formula & space group & method & worst-axis ρ_0λ [×10⁻¹⁶ Ω m²] \\
\hline
tetragonal Cu9MnLa2 & P4/mmm & ML-r²SCAN & 30.8 \\
monoclinic Cu2ZrCa3 & C2/m & ML-r²SCAN & 41.5 \\